Task: estimate the ML-r2SCAN result for Ti2WPd (Fm-3m, no. 225).
Answer: resistivity at 300 K 15.3 μΩ cm

Task: estimate the ML-r2SCAN result for Ca6Nb2VMo8Au (P1, no. 1).
Answer: energy of formation 0.06 eV per atom

Q: What does ML-r2SCAN give for the (0 0 1) face of La2Mg4IrCu (Amm2, no. 38)?
A: The surface energy is 0.88 J/m².

Task: estimate the ML-r²SCAN+rVV10 result for the (0 1 2) face of KCd2BS4 (Pnma, no. 62).
Answer: surface energy 0.45 J/m²

Task: estimate the ML-r2SCAN result for Tb4ScN3 (R-3m).
Answer: bulk modulus 99 GPa

Q: What does ML-r²SCAN+rVV10 with HSE06 band edges give for Bi vacancy in EuBi2S4 (Pnma) (in the growth that favours it most) (remark: further charges may be stable)?
A: The formation energy with Fermi level in mid gap is 0.67 eV.

Task: estimate the ML-r2SCAN result for K2Mn2GaTe5 (C2, no. 5).
Answer: shear modulus 6.8 GPa

Q: What does ML-r2SCAN give for the (100) surface of LiGaCr4O8 (F-43m) (from the bulk band edges)?
A: The ionization potential is 6.03 eV.

Task: estimate the ML-r²SCAN+rVV10 result for I4/m Zr5Te4(110) on I-42d MgGeP2(001) (remark: this method failed a lab check).
Answer: work of separation 1.17 J/m²

Q: What does ML-r2SCAN give for U4N (Imm2, no. 44)?
A: The energy of formation is -0.50 eV per atom.

Q: What does ML-r²SCAN with HSE06 band edges give for HfNi2Si2/CdSe(000-1) (remark: this method failed a lab check)?
A: The electron barrier is 0.19 eV.

Task: estimate the ML-r2SCAN result for a-SiO2 covered by FeCa (remark: a learned potential made the glass).
Answer: unrelaxed work of separation 2.38 J/m²

Q: What does ML-r²SCAN with HSE06 band edges give for antimony replacing arsenic (Sb_{As}) in CaGa2As2 (R-3m, no. 166) (remark: further charges may be stable)?
A: The transition level above valence band (0/-1) is 0.48 eV.

Q: What does ML-r2SCAN give for Sn2TeSe (P21/m, no. 11) (at 300 kelvin)?
A: The isotopically pure lattice thermal conductivity is 1.06 W/(m K).

Task: estimate the ML-r²SCAN+rVV10 result for the (1 1 2) face of ZnBeTe2 (P-4m2, no. 115).
Answer: surface energy 0.49 J/m²

Q: What does ML-r²SCAN+rVV10 with HSE06 band edges give for C2/m NbSb2(10-1) on Fm-3m SrF2(111) (remark: this method failed a lab check)?
A: The electron barrier is 3.90 eV.

Q: What does ML-r²SCAN with HSE06 band edges give for BeAu on Ga2AsSb(001) (remark: this method failed a lab check)?
A: The electron barrier is 0.19 eV.

Task: estimate the ML-r2SCAN result for K3RbLi4Si2O8 (P2, no. 3).
Answer: electronic permittivity 2.57

Q: What does ML-r2SCAN give for Er2ZrNi2 (Pnnm, no. 58)?
A: The energy of formation is -0.33 eV per atom.

Task: estimate the ML-HSE06 result for amorphous Ge15As21Se64 (remark: a learned potential made the glass).
Answer: predicted gap without tail states 2.34 eV

Q: What does ML-r²SCAN+rVV10 give for BaLuAgSe2O (Cmcm, no. 63)?
A: The hole mass is 0.70 m_e.

Task: estimate the ML-r²SCAN+rVV10 result for Ti(0001) in contact with andalusite-structured Al2SiO5(101) (remark: this method failed a lab check).
Answer: work of separation 2.05 J/m²

Q: What does ML-RPBE give for the (111) surface of LuNiO3 (Pnma)?
A: The adsorption energy of OH by RPBE is 0.65 eV.

Task: estimate the ML-r2SCAN result for a-Sn-In-Zn-W-O (cation ratio Sn:In:Zn:W = 37:27:24:12) (remark: a learned potential made the glass).
Answer: static dielectric constant 15.6